{"formula": "Ir₂Au₃Zn₃", "sg": "Pmmm, orthorhombic", "xc": "ML-r²SCAN", "small-sphere absorption in water over the 400–700 nm range [μm²/μm³]": 16.9}
{"formula": "Cd₃BeSe₄", "sg": "I4̄2m, tetragonal", "xc": "ML-r²SCAN", "magnitude of dh [pC/N]": 0.00}
{"formula": "Mo₇Ga₆", "sg": "R3̄m, rhombohedral", "xc": "ML-r²SCAN", "transport spin polarisation [%]": 0}
{"formula": "RbSeH", "sg": "R3m, rhombohedral", "xc": "ML-HSE06+D3", "estimated minimum vertical gap between the valence and conduction bands [eV]": 3.78}